Learned estimates of DFT results (not calculations)

ML-r2SCAN run on Ni-Rh-Pt compound Ni6RhPt (P4/mmm, #123), (111) surface finished: work function = 4.71 eV
ML-r²SCAN+rVV10 with HSE06 band edges run on ML MoSe2 in contact with RuO2(110) (remark: this method failed a lab check) finished: electron barrier = 1.40 eV
ML-r²SCAN with HSE06 band edges run on YSi3N5 (P212121, #19), C_N defect (remark: further charges may be stable) finished: transition level above valence band (0/-1) = 1.78 eV
ML-r2SCAN run on InPt on amorphous ZrO2 (remark: a learned potential made the glass; this method failed a lab check) finished: effective work function = 4.19 eV
ML-PBEsol run on calcium zinc oxide Ca3ZnO (Pm-3m, #221), (211) surface finished: work function = 2.77 eV
ML-r2SCAN run on Mo4Ir (R-3m), (10-14) surface finished: work function = 4.19 eV
ML-r²SCAN with HSE06's shift run on amorphous Nb74Hf26 oxynitride with 40% N (remark: a learned potential made the glass; this method failed a lab check) finished: estimated Tauc gap = 3.02 eV
ML-r2SCAN run on rubidium sodium magnesium fluoride Rb3NaMg2F8 (P-3m1, #164) finished: mean electron mass = 0.53 electron masses